{"compound": "As₂OC₂", "space_group": "Cmc2₁", "system": "H interstitial (Hᵢ)", "method": "an ML model of the study of a defect (r2SCAN, against HSE06's band edges)", "remark": "further charges may be stable", "ΔHf of the defect at EF = E_VBM + Eg/2 in its most favorable growth limit [eV]": 1.45}
{"compound": "OsAs₄", "space_group": "P2₁/c", "system": "H interstitial (Hᵢ)", "method": "an ML model of the study of a defect (r2SCAN+rVV10, against HSE06's band edges)", "remark": "further charges may be stable", "ΔHf of the defect at EF = E_VBM + Eg/2 in its most favorable growth limit [eV]": 1.28}